Rough figures, taken from calculations and perturbed at random.

We consider the AlAs/GaAs(001) heterojunction with an interfacial C_As defect (1.56×10¹⁴ per cm²), for which the approximate HSE06 interfacial segregation energy relative to bulk AlAs is -0.06 eV.
Applied to the O-segregated Σ5(310) boundary in W (interstitial position 1), approximate r²SCAN (VASP, on a learned potential's structure, cutoff ev: 450, mesh ang: 32, semicore: True) gives the E_seg per defect as -3.66 eV.
The entry for Au in Rh at 600 K records the approximate r2SCAN intergranular segregation free energy as -0.47 eV.
Estimated partition energy in Al0.5Ga0.5As relative to GaAs for the Al0.5Ga0.5As/GaAs(001) heterojunction with an interfacial C_As defect (1.56×10¹⁴ per cm²) (approximate r2SCAN): about -0.1 eV.
Property: complex binding energy (positive means attraction) for neutral pair from neutral constituents; system: the (S_O + S_O) complex in wurtzite ZnO (P63mc); approximate HSE06 value: about -0.39 eV.
When the InGaAs2(110)–Er3Si5 interface (remark: this method failed a lab check: a barrier's change between two contacts on one III–V crystal; this method failed a lab check: a barrier's change between two nitrides or other such compounds on Si or Ge; 4f levels left out) is treated with approximate r²SCAN with HSE06 band edges, the electron injection barrier is -0.05 eV.
The entry for Al on Zr's site next to Ga on Hf's site in HfZrO4 (Pc, an ordered alloy) (remark: some electrons of Al_Zr–Ga_Hf(-4) may be the host's own; the host may rearrange around Al_Zr–Ga_Hf(-4); some electrons of Ga_Hf(-3) may be the host's own; the host may rearrange around Ga_Hf(-3)) records the approximate PBE0 complex binding energy (positive means attraction) for (Al_Zr-Ga_Hf)[4−] from Al_Zr[1−] + Ga_Hf[3−] as 0.4 eV.
Approximate HSE06 | P on Si's site next to a vacancy of N in β-Si3N4 (P63/m) (remark: P_Si–v_N can rearrange into a lower defect) | metastable (1−/2−) CTL above the VBM | 4.37 eV
Result for substitutional P on Si site 12 (4 Ti and 4 Si neighbors) in the film of the amorphous Ti0.33Si0.67/Si contact (sample 1), approximate r²SCAN (VASP, relaxed) level, change in electron Schottky barrier height: about 0.09 eV.
For aluminum replacing germanium or silicon at the interface of Si0.5Ge0.5 grown on (001)-oriented germanium (1.55×10¹⁴ per cm²) (remark: the alloy is an ordered stand-in), approximate r2SCAN gives the solute partitioning energy from germanium into Si0.5Ge0.5 as about 0.13 eV.
